| formula | theory | remark | DC dielectric constant |
|---|---|---|---|
| amorphous B40.1Y2.6O44.2N13.2 | ML-r2SCAN | a learned potential made the glass | 4.87 |